Surrogate-model predictions

Calculations on an InAs/In0.5625Ga0.4375As heterostructure, coherently strained to (001)-oriented InAs0.375P0.625 with ML-HSE06 + SOC (remark: this method failed a lab check) yield an E_c(In0.5625Ga0.4375As) - E_c(InAs) of 0.12 eV.
Calculations on an In0.4375Ga0.5625As/Al0.3125Ga0.6875As heterostructure, coherently strained to (001)-oriented In0.375Al0.625As with ML-HSE06 + SOC (remark: this method failed a lab check) yield an E_c(Al0.3125Ga0.6875As) - E_c(In0.4375Ga0.5625As) of 0.50 eV.
With ML-HSE06 + SOC, we obtain for a MgSe/GaSb heterostructure, coherently strained to (001)-oriented InP (remark: this method failed a lab check) an E_c(GaSb) - E_c(MgSe) of -0.10 eV.
Calculations on an In0.375Ga0.625As0.375Sb0.625/In0.5625Al0.4375As heterostructure, coherently strained to (110)-oriented InP with ML-HSE06 + SOC (remark: this method failed a lab check) yield an E_c(In0.5625Al0.4375As) - E_c(In0.375Ga0.625As0.375Sb0.625) of -0.01 eV.